Estimates from a network trained on simulations for possibly hypothetical materials (not simulated directly):

With ML-r²SCAN, we obtain for Rb2RhSb [F-43m] a shear modulus G of 8.5 GPa.

Calculations on Zr replacing Pr in NaPrTe2 [Fd-3m] (in the growth environment that most promotes this defect) with ML-r2SCAN+rVV10 with HSE06 band edges (remark: further charges may be stable) yield a ΔH_f (E_F = E_VBM + E_g/2) of -0.16 eV.

Calculations on ScZn8 [C2] with ML-r²SCAN yield a ΔH_f of -0.15 eV per atom.

With ML-r²SCAN, we obtain for La4Al10ZnGa2 [P4mm] a ΔH_f of -0.50 eV per atom.